Compound; Space group; Case; Functional; Remark; Result
amorphous Zr-Ta-Hf-Ti-O (cation ratio Zr:Ta:Hf:Ti = 40:28:20:12); -; -; ML-r2SCAN with HSE06's shift; "a learned potential made the glass; this method failed a lab check"; predicted Tauc bandgap E_g 4.5 eV
BaHfWO6; Cmmm; (111) slab; ML-DFT-r2SCAN; -; E_vac − E_VBM 6.5 eV
amorphous Mg-Si-Sr-Ta-O (cation ratio Mg:Si:Sr:Ta = 55:32:8:5); -; -; ML-DFT-r2SCAN; a learned potential made the glass; formation energy per atom (ΔE_f) -3.0 eV atom⁻¹
TiW2ON4; Pmma; -; ML-r2SCANh; -; formation energy per atom -1.1 eV atom⁻¹
monoclinic CaGa2O4; -; (100) slab, from the bulk band edges; ML-DFT-r2SCAN; -; E_vac − E_VBM 6.8 eV
junction between In0.5625Ga0.4375As0.3125P0.6875 and AlP on GaAs0.5625Sb0.4375(110); -; -; ML-HSE06 + spin-orbit coupling; this method failed a lab check; band offset CBM(AlP) − CBM(In0.5625Ga0.4375As0.3125P0.6875) 0.1 eV
FeGa2F6; C2/c; (010) slab; ML-r2SCAN+U; -; surface energy 0.4 J/m2
Ba16H14ClCuN2Zn; P-1; -; ML-r2SCAN+rVV10; -; predicted electronic band gap 0.0 eV
crystalline Ti3ZrN4 gate on a-HfO2, with 7 O/nm² at the interface; -; -; ML-DFT-r2SCAN; a learned potential made the glass; W_sep (unrelaxed) 4.6 J/m2
CaMn4Ni4O14; P4/mcc; -; ML-DFT-r2SCAN; -; static dielectric constant ε_0 16
GaN(000-1) covered by CaAg; -; -; ML-r2SCAN with HSE06 band edges; this method failed a lab check; n-type barrier height 0.9 eV
SrIn2O4(100) (Pnma) on BaSiN2(010) (Cmce); -; -; ML-r2SCAN+rVV10 with HSE06 band edges; -; band offset VBM(SrIn2O4) − VBM(BaSiN2) -2.3 eV
PtPb4 on diamond(001); -; -; ML-DFT-r2SCAN; -; interfacial energy 4.6 J/m2
BaNi4O8; C2; -; ML-DFT-HSE06; -; formation energy per atom -1.2 eV atom⁻¹
Sr4La8Sb3As3O4; Pmm2; -; ML-r2SCAN+rVV10; -; formation energy per atom -2.1 eV atom⁻¹
β-Al0.5In0.25Ga1.25O3/β-Al0.75In0.25GaO3 on β-AlGaO3(001); -; -; an ML model of a dielectric-dependent hybrid + spin-orbit coupling; this method failed a lab check; band offset VBM(β-Al0.5In0.25Ga1.25O3) − VBM(β-Al0.75In0.25GaO3) 0.1 eV
Si0.53125Ge0.46875/Si0.25Ge0.6875Sn0.0625 on GaAs(001); -; -; ML-HSE06 + spin-orbit coupling; this method failed a lab check; band offset VBM(Si0.53125Ge0.46875) − VBM(Si0.25Ge0.6875Sn0.0625) -0.3 eV
PtZn2; Fm-3m; (111) slab; ML-RPBE; -; adsorption energy of atomic hydrogen at the GGA-RPBE level 0.0 eV
S; P4/n; (001) slab; ML-RPBE; -; adsorption energy of atomic hydrogen at the GGA-RPBE level 0.8 eV
C14H10CuN4O6Se2; P-1; -; ML-r2SCAN+rVV10; -; formation energy per atom -0.2 eV atom⁻¹
Ba3FeCu; Pm-3m; -; ML-DFT-r2SCAN; -; shear modulus 9 GPa
YCu2Te; I4/mmm; -; ML-DFT-r2SCAN; -; bare plasma frequency ω_pl 4.1 eV
LaScO3/BaSnO3 on KTa0.5Nb0.5O3(001); -; -; an ML model of a dielectric-dependent hybrid + spin-orbit coupling; this method failed a lab check; band offset VBM(LaScO3) − VBM(BaSnO3) 0.7 eV
Ni4Ta2O9; C2/c; (130) surface; ML-r2SCAN+rVV10; -; surface energy 1.5 J/m2
IrPt3Ga4; P21/m; (10-3) surface; ML-DFT-r2SCAN; -; work function φ 4.8 eV
Zn3Sb2; P4132; -; ML-DFT-r2SCAN; -; formation energy per atom 0.0 eV atom⁻¹
TaNb2W8; C2/m; -; ML-DFT-r2SCAN; -; incompressibility 282 GPa
Mg6Ta2Nb4O21; Pnma; v_O× center, O-rich; ML-DFT-r2SCAN; -; formation enthalpy 5.9 eV
KAuO; I4/mmm; (101) slab, from the bulk band edges; ML-DFT-HSE06; -; E_vac − E_VBM 3.8 eV
amorphous Si63Al37 oxynitride with 33% N; -; -; ML-DFT-r2SCAN; a learned potential made the glass; predicted gap with tail states 3.7 eV
Fe2CrV3O12; P21; -; ML-r2SCAN+U; -; electron band mass 13 m_0
Na2Mn(SO4)F3; Pbcn; -; ML-r2SCAN+U; -; hole effective mass 9 m_0